Machine-learning estimates, not calculations

compound, functional, remark, work of separation [J/m²]
W(110) [Pm-3n] with a TaAs2(20-1) [C2/m] overlayer, estimated r2SCAN+rVV10, -, 3.58
InN(0001)A [P6_3mc] with a NbGa3(101) [I4/mmm] overlayer, estimated r2SCAN+rVV10, this method failed a lab check: work of separation, 2.67